Formula, Space group, Method, Formation energy [eV per atom]
Tm2Cu4AlGe3, P-4m2, ML-r2SCAN, -0.52
Y2CdGe3, Pnma, ML-PBEsol, -0.65
Na3SrCo2(PO4)3, I-42m, ML-r²SCAN+U, -2.45
NaAc(CN2)2, I422, ML-HSEsol, -0.75
RbTaO3 (rubidium tantalate), R-3, ML-PBE0, -2.70
TiV2CN2, P63/mmc, ML-r2SCAN, -1.25
V3Rh7, C2/m, ML-r2SCAN, -0.39
Cs2BeGeTe4, P1, ML-r²SCAN+rVV10, -0.71
V2CrRh9, P4/mmm, ML-r2SCAN, -0.32
SnTaS3, Pnma, ML-r2SCAN, -0.85
Rb2BaThO4, P2/m, ML-r2SCAN, -2.76
CaHfV2O8, I-4, ML-r2SCAN, -3.09